These calculated values have been blurred a little, so none is exact

approximate HSE06 hybrid DFT gives La on Hf's site next to interstitial Cu in monoclinic HfO2 (P21/c) a pairing energy (($\mathrm{La_{Hf}}$–$\mathrm{Cu_{i}}$)$^{0}$ from $\mathrm{La_{Hf}}^{-}$ + $\mathrm{Cu_{i}}^{+}$, positive = bound) of 0.43 eV.

approximate HSE06 hybrid DFT predicts that a complex of a lanthanum substitutional on aluminum and a carbon substitutional on oxygen in alpha-Al$_{2}$O$_{3}$ (#167) (remark: C_O–La_Al(-2) has rearranged away from the named sites) has a trap level E$_{t}$ − E$_{v}$ (−/2−) of 5.19 eV.

approximate HSE06 hybrid DFT gives a complex of a titanium substitutional on hafnium and a lanthanum substitutional on hafnium in hafnon (HfSiO$_{4}$) a trap level E$_{t}$ − E$_{v}$ (+/0) of 0.35 eV.

approximate HSE06 hybrid DFT gives a complex of an oxygen interstitial defect and a scandium substitutional on silicon in 4H-SiC an acceptor ionization energy (0/−) of 1.2 eV.

approximate HSE06 hybrid DFT predicts that a complex of a tantalum substitutional on hafnium and a silicon substitutional on hafnium in monoclinic ordered Hf$_{0.5}$Zr$_{0.5}$O$_{2}$ (#7) (alloy with ordered site occupancy) has a pairing energy (($\mathrm{Si_{Hf}}$–$\mathrm{Ta_{Hf}}$)$^{2+}$ from $\mathrm{Si_{Hf}}^{+}$ + $\mathrm{Ta_{Hf}}^{+}$, positive = bound) of 0.25 eV.